ML estimates:

Task: estimate the ML-r2SCAN+rVV10 result for LuSI in F-43m (temperature: 300).
Answer: average lattice thermal conductivity κ_L at 300 K without isotope scattering (Boltzmann transport equation, r2SCAN) 2.7 W/m·K

Task: estimate the ML-r²SCAN result for PtTiO4 in Imma (temperature: 300).
Answer: average lattice thermal conductivity κ_L at 300 K without isotope scattering (Boltzmann transport equation, r2SCAN) 16 W/m·K

Q: What does ML-r²SCAN give for Cs2SnPdO5 in P2?
A: The average lattice thermal conductivity κ_L at 300 K without isotope scattering (Boltzmann transport equation, r2SCAN) is 2.8 W/m·K.

Task: estimate the ML-r²SCAN result for Mn3Sb2Te5 in I-43m.
Answer: average lattice thermal conductivity κ_L at 300 K without isotope scattering (Boltzmann transport equation, r2SCAN) 1.6 W/m·K

Task: estimate the ML-r2SCAN+rVV10 result for Rb3Y2ScSe6 in C2/m.
Answer: average lattice thermal conductivity κ_L at 300 K without isotope scattering (Boltzmann transport equation, r2SCAN) 2.6 W/m·K

Task: estimate the ML-r²SCAN result for AlHfSbO6 in P42nm (temperature: 300).
Answer: average lattice thermal conductivity κ_L at 300 K without isotope scattering (Boltzmann transport equation, r2SCAN) 15 W/m·K

Q: What does ML-r2SCAN+rVV10 give for ZnSn2S3 in P21/m (at 300 K)?
A: The κ_L (isotopically pure) is 1.3 W/m·K.

Q: What does ML-r2SCAN+rVV10 give for Na2Ga2Te3Se in C2 (at 300 K)?
A: The κ_L (isotopically pure) is 0.8 W/m·K.